Estimated by a model fitted to DFT

surrogate HSE06 predicts that the Cl_i-Ni_i complex in bixbyite In2O3 has a binding energy (positive if they attract) (Fermi level at mid-gap) of -0.5 eV.
ML-estimated r2SCAN predicts that Be migration by the vacancy mechanism in NiSi (space group Pnma) (orthorhombic, on Si's site, paired with a vacancy of Si) has a long-range migration barrier of 1.21 eV.
surrogate HSE06 predicts that Ag on Ga's site next to a vacancy of O in β-Ga2O3 has a binding energy associated with Ag_Ga(-1) + v_O(+2) → Ag_Ga–v_O(+1) of 1.87 eV.
estimated HSE06 predicts that the first-neighbour pair formed by Mg at a site normally held by Zn and an extra Ni atom between lattice sites in wurtzite ZnO has a complex binding energy with E_F at the conduction band's bottom of 0.03 eV.
ML-predicted HSE06 gives a N atom occupying an O site next to a Cl_i interstitial in rutile SnO2 (space group P42/mnm) (remark: shallow levels aren't counted) a thermodynamic charge transition level (+4/+2) from the valence band of 0.37 eV.
ML-estimated HSE06 predicts that Bi substituting for Ge paired with one Li atom in an interstitial position at nearest-neighbour distance in diamond-cubic Ge has a binding energy of the 0 complex of 0.06 eV.
estimated HSE06 gives one Zn atom in place of a host B atom with the Ca-on-B substitution as its nearest neighbour in zinc-blende BN a reaction energy gain for Ca_B(0) + Zn_B(-1) → Ca_B–Zn_B(-1) of 0.45 eV.
ML-estimated r²SCAN gives vanadium migration by the interstitial mechanism in LaAlO3 (space group R-3c) (rhombohedral, charge +1) a migration barrier of 1.48 eV.
ML-estimated HSE06 gives a complex of As on the N site and interstitial F in wurtzite GaN a complex binding energy with E_F at mid-gap of 0.16 eV.
surrogate HSE06 gives the Ni_i-O_i pair in monoclinic HfO2 a reaction energy gain for Ni_i(+2) + O_i(-2) → Ni_i–O_i(0) of 1.61 eV.
ML-HSE06 gives one Zn atom in place of a host Mg atom paired with substitutional La on the Mg site at nearest-neighbour distance in MgO (space group Fm-3m) (remark: shallow levels aren't counted) a ε(+2/+1) referenced to the valence band edge of 0.56 eV.
ML-HSE06 gives a nearest-neighbor pair of a vacancy on the Zr site and Sc at a Zr site in monoclinic ZrO2 (space group P21/c) a charge-conserving binding energy for Sc_Zr(-1) + v_Zr(-1) → Sc_Zr–v_Zr(-2) of 0.04 eV.
estimated HSE06 predicts that a Cl interstitial defect complexed with a vanadium interstitial defect in theta-Al$_2$O$_3$ (space group No. 12) (remark: shallow levels aren't counted) has an ε(0/1+) − E$_v$ of 4.02 eV.
ML-estimated HSE06 predicts that a nearest-neighbor pair of Ta at a Hf site and As at a Zr site in HfZrO4 (space group Pc) (an ordered alloy) has a reaction energy gain for As_Zr(-3) + Ta_Hf(-3) → As_Zr–Ta_Hf(-6) of -0.52 eV.
ML-estimated r2SCAN predicts that the F interstitial [+1] in MoS2 (bulk 2H) has a rate-limiting migration barrier of 1.34 eV.
ML-estimated HSE06 gives a complex of Al replacing a Ti atom and a Co interstitial in tetragonal SrTiO3 (remark: shallow levels aren't counted) a transition level for +3/+2 relative to the VBM of 0.41 eV.
surrogate HSE06 predicts that the first-neighbour pair formed by Zr substituting for Cu and the Re_Cu substitutional defect in cuprite Cu2O has a binding energy, neutral complex from neutral partners of 0.16 eV.
estimated HSE06 predicts that a complex of La on the Ti site and interstitial H in rutile TiO2 has a fixed-charge binding energy (q = +1) of 0.05 eV.
ML-HSE06 predicts that the Cr_i defect as a nearest neighbour of As occupying one Si site in 4H-SiC (space group P63mc) (remark: shallow levels aren't counted) has a E(+2/+1) − E_VBM of 1.79 eV.
surrogate HSE06 gives a complex of an extra, interstitial H atom and a Li_i interstitial in zircon, ZrSiO4 a binding energy (positive if they attract) (Fermi level at mid-gap) of -0.22 eV.
ML-predicted HSE06 predicts that Mg on Ge's site next to interstitial C in zinc-blende SiGe (an ordered alloy) (remark: shallow levels aren't counted) has a -1/-2 level, VBM-referenced of 0.82 eV.
estimated r2SCAN predicts that diffusing Al interstitials in the 0 charge state in Si2N2O (space group Cmc21) (orthorhombic) has an activation energy for migration of 0.93 eV.
surrogate HSE06 gives the Cd_Zn-Sr_In complex in crystalline InGaZnO4, with Ga and Zn ordered in rows a binding energy (positive if they attract) (Cd_Zn(0) + Sr_In(-1) → Cd_Zn–Sr_In(-1)) of -0.01 eV.
ML-predicted HSE06 predicts that the Si interstitial in charge state 0 in WSe2 (bulk 2H) has a migration barrier of 0.9 eV.
ML-predicted HSE06 predicts that a S_As substitution next to Ti replacing a Ga atom in zinc-blende GaAs has a charge-conserving binding energy for S_As(+1) + Ti_Ga(+1) → S_As–Ti_Ga(+2) of -0.37 eV.
estimated HSE06 gives Fe on interstitial sites in charge state 0 in LiTaO3 (space group R3c) (rhombohedral) a migration enthalpy of 0.81 eV.
ML-predicted r2SCAN gives substitutional Zr on the C sublattice diffusing with a C vacancy in rock-salt TiC a hopping barrier for long-range diffusion of 4.95 eV.
estimated HSE06 predicts that B substituting for Al paired with Ta on the Al sublattice at nearest-neighbour distance in wurtzite AlN has a binding energy (positive if they attract) (B_Al(0) + Ta_Al(0) → B_Al–Ta_Al(0)) of 0.5 eV.
ML-predicted HSE06 predicts that indium on the zinc site complexed with an interstitial vanadium atom in zinc blende ZnS (space group F4̄3m, no. 216) has a binding energy (positive if they attract) (In_Zn(+1) + vanadium_i(+2) → In_Zn–vanadium_i(+3)) of -0.85 eV.
ML-estimated HSE06 predicts that a nearest-neighbor pair of a Ni_i interstitial and lutetium replacing an aluminum atom in B3 AlAs (remark: shallow levels aren't counted) has a (+1/0) level measured from the valence band maximum of 0.54 eV.
estimated HSE06 gives the Na_In substitutional defect adjacent to the F_i defect in zinc-blende InP a binding energy (positive if they attract) (Fermi level at the valence band's top) of 1.09 eV.
estimated HSE06 gives the nearest-neighbour configuration of N occupying one Te site and P substituting for Te in zinc-blende ZnTe a binding energy at E_F = mid-gap of -0.23 eV.